Estimated by a model fitted to DFT

| crystal | functional | remark | W_sep [J/m^2] |
|---|---|---|---|
| InBi(001) covered by α-W(100) | estimated r2SCAN+rVV10 | - | 2.85 |
| TiNb3O6(10-11) covered by NdPO4(010) | estimated r2SCAN+rVV10 | - | 1.25 |
| Ir(111) on BeO(11−20) (wurtzite structure) | estimated r2SCAN+rVV10 | this method failed a lab check: a work of adhesion's change between two substrates | 0.84 |
| Zn3Mo2O9(001) covered by NbSe3(10-1) | estimated r2SCAN+rVV10 | this method failed a lab check: work of separation | 0.28 |
| BaSb2O6(11-20) covered by PtF4(100) | estimated r2SCAN+rVV10 | - | 1.45 |
| TlAgTe(100) covered by LaCuOSe(101) | estimated r2SCAN+rVV10 | - | 0.75 |
| InNbO4(110) covered by YB2(10-11) | estimated r2SCAN+rVV10 | this method failed a lab check: work of separation | 2.22 |
| Cd2GeAs4(001) covered by BaGeF6(10-10) | estimated r2SCAN+rVV10 | - | 0.4 |